{"compound": "ordered La4FeSi2.25Sn0.75", "space_group": "C2/m", "method": "ML-r2SCAN", "density [g cm⁻³]": 5.76}